Task: estimate the ML model of the study of a defect (r2SCAN+rVV10, against HSE06's band edges) result for the Zr_{Y} defect in YS2 (C2/m) (remark: further charges may be stable).
Answer: defect's formation energy in mid-gap, under the growth that favours it 0.5 eV

Q: What does ML-r2SCAN with HSE06 band edges give for the H_{i} defect in La2OSeF2 (R-3m) (growth conditions giving the lowest defect formation energy) (remark: further charges may be stable)?
A: The formation energy with Fermi level in mid gap is 1.3 eV.

Task: estimate the ML-r2SCAN with HSE06 band edges result for the Ta_{Zn} defect in ordered ZnSe0.5S0.5 (R3m) (growth conditions giving the lowest defect formation energy) (remark: further charges may be stable).
Answer: formation energy with Fermi level in mid gap 2.1 eV

Task: estimate the ML-r2SCAN with HSE06 band edges result for the As_{Zr} defect in BaZrO3 (I4/mcm) (growth conditions giving the lowest defect formation energy) (remark: further charges may be stable).
Answer: formation energy with Fermi level in mid gap 0.8 eV

Q: What does ML-r2SCAN with HSE06 band edges give for the Au_{Zn} defect in trirutile ZnSb2O6 (growth conditions giving the lowest defect formation energy) (remark: further charges may be stable)?
A: The formation energy with Fermi level in mid gap is 1.4 eV.

Task: estimate the ML model of the study of a defect (r2SCAN+rVV10, against HSE06's band edges, with one trapped carrier's self-interaction removed) result for the H_{i} defect in Al2Si4O11 (P-1) (remark: further charges may be stable).
Answer: defect's formation energy in mid-gap, under the growth that favours it 1.2 eV

Task: estimate the ML-r2SCAN with HSE06 band edges result for interstitial Al in SrAl2O4 (Ama2) (in the growth that favours it most) (remark: further charges may be stable).
Answer: formation energy with Fermi level in mid gap -0.5 eV

Q: What does ML-r2SCAN with HSE06 band edges give for La on Ac's site in AcAgSe2 (Pmma) (in the growth that favours it most) (remark: further charges may be stable)?
A: The formation energy with Fermi level in mid gap is 0.1 eV.

Q: What does an ML model of the study of a defect (r2SCAN+rVV10, against HSE06's band edges) give for interstitial P in CaLaAgSe3 (P21/m) (remark: further charges may be stable)?
A: The defect's formation energy in mid-gap, under the growth that favours it is 2.3 eV.

Q: What does ML-r2SCAN with HSE06 band edges give for the Si_{Al} defect in CaTi2O4-type MgAl2O4 (growth conditions giving the lowest defect formation energy) (remark: further charges may be stable)?
A: The formation energy with Fermi level in mid gap is 1.0 eV.

Task: estimate the ML-r2SCAN with HSE06 band edges result for the P_{Al} defect in Ca3Al2P4 (C2/c) (growth conditions giving the lowest defect formation energy) (remark: further charges may be stable).
Answer: formation energy with Fermi level in mid gap 1.5 eV

Task: estimate the ML model of the study of a defect (r2SCAN, against HSE06's band edges) result for the Pb_{Bi} defect in Bi2SiO5 (Cmc21) (remark: further charges may be stable).
Answer: defect's formation energy in mid-gap, under the growth that favours it 0.3 eV

Q: What does ML-r2SCAN with HSE06 band edges give for the Dy_{Ca} defect in Sr3CaIrO6 (R-3c) (growth conditions giving the lowest defect formation energy) (remark: further charges may be stable)?
A: The formation energy with Fermi level in mid gap is 0.3 eV.

Q: What does an ML model of the study of a defect (r2SCAN, against HSE06's band edges) give for the H_{i} defect in ordered Ta0.5Nb0.5O2 (C2/m) (remark: further charges may be stable)?
A: The defect's formation energy in mid-gap, under the growth that favours it is 1.2 eV.

Task: estimate the ML-r2SCAN with HSE06 band edges result for the Zr_{Al} defect in BaAl4O7 (Pmn21) (growth conditions giving the lowest defect formation energy) (remark: further charges may be stable).
Answer: formation energy with Fermi level in mid gap -0.2 eV

Task: estimate the ML model of the study of a defect (r2SCAN, against HSE06's band edges) result for the H_{i} defect in BaMgO2 (P3121) (remark: further charges may be stable).
Answer: defect's formation energy in mid-gap, under the growth that favours it 0.8 eV

Task: estimate the ML-r2SCAN with HSE06 band edges result for the H_{i} defect in NH4I phase III (growth conditions giving the lowest defect formation energy) (remark: further charges may be stable).
Answer: formation energy with Fermi level in mid gap 1.9 eV

Q: What does ML-r2SCAN with HSE06 band edges give for the Ra_{i} defect in Ra2Zr3O8 (C2/m) (growth conditions giving the lowest defect formation energy) (remark: further charges may be stable)?
A: The formation energy with Fermi level in mid gap is 0.1 eV.

Task: estimate the ML-r2SCAN with HSE06 band edges result for the Sn_{Bi} defect in mullite-type Bi2Al4O9 (growth conditions giving the lowest defect formation energy) (remark: further charges may be stable).
Answer: formation energy with Fermi level in mid gap 1.5 eV

Q: What does ML-r2SCAN with HSE06 band edges give for Cs on Ca's site in SrCa(CO3)2 (Pmc21) (in the growth that favours it most) (remark: further charges may be stable)?
A: The formation energy with Fermi level in mid gap is 0.3 eV.

Task: estimate the ML-r2SCAN+rVV10 with HSE06 band edges result for the C_{P} defect in As2P (I4/m) (growth conditions giving the lowest defect formation energy) (remark: further charges may be stable).
Answer: formation energy with Fermi level in mid gap 2.1 eV

Task: estimate the ML model of the study of a defect (r2SCAN, against HSE06's band edges, with one trapped carrier's self-interaction removed) result for the Al_{Si} defect in willemite (Zn2SiO4) (remark: further charges may be stable).
Answer: defect's formation energy in mid-gap, under the growth that favours it 1.4 eV

Q: What does ML-r2SCAN with HSE06 band edges give for the Al_{i} defect in LiBaAl3N4 (Cm) (growth conditions giving the lowest defect formation energy) (remark: further charges may be stable)?
A: The formation energy with Fermi level in mid gap is 4.1 eV.

Q: What does ML-r2SCAN with HSE06 band edges give for the H_{i} defect in PtF4 (Fdd2) (growth conditions giving the lowest defect formation energy) (remark: further charges may be stable)?
A: The formation energy with Fermi level in mid gap is 0.6 eV.

Q: What does ML-r2SCAN with HSE06 band edges give for the H_{i} defect in Ba2LaBiO6 (C2/m) (growth conditions giving the lowest defect formation energy) (remark: further charges may be stable)?
A: The formation energy with Fermi level in mid gap is 0.3 eV.

Q: What does ML-r2SCAN with HSE06 band edges give for V on S's site in C7H13NO2S2 (P-1) (in the growth that favours it most) (remark: further charges may be stable)?
A: The formation energy with Fermi level in mid gap is 3.7 eV.

Task: estimate the ML-r2SCAN+rVV10 with HSE06 band edges result for the Mg_{Cu} defect in AgCuZnSiSe4 (I-4) (growth conditions giving the lowest defect formation energy) (remark: further charges may be stable).
Answer: formation energy with Fermi level in mid gap 0.7 eV

Q: What does ML-r2SCAN with HSE06 band edges give for the F_{Se} defect in ZnSe (P63mc) (growth conditions giving the lowest defect formation energy) (remark: further charges may be stable)?
A: The formation energy with Fermi level in mid gap is 1.2 eV.

Task: estimate the ML-r2SCAN with HSE06 band edges result for the Si_{Zn} defect in Ca3Zn3Te2O12 (Ia-3d) (growth conditions giving the lowest defect formation energy) (remark: further charges may be stable).
Answer: formation energy with Fermi level in mid gap 0.1 eV

Q: What does an ML model of the study of a defect (r2SCAN, against HSE06's band edges) give for interstitial H in NiOs15As32 (C2/m) (remark: further charges may be stable)?
A: The defect's formation energy in mid-gap, under the growth that favours it is 1.2 eV.

Task: estimate the ML model of the study of a defect (r2SCAN, against HSE06's band edges) result for the H_{i} defect in BaBi2Ta2O9 (Cmc21) (remark: further charges may be stable).
Answer: defect's formation energy in mid-gap, under the growth that favours it -0.1 eV

Task: estimate the ML model of the study of a defect (r2SCAN, against HSE06's band edges) result for interstitial Fe in Cu2GeS3 (Cc) (remark: further charges may be stable).
Answer: defect's formation energy in mid-gap, under the growth that favours it 2.5 eV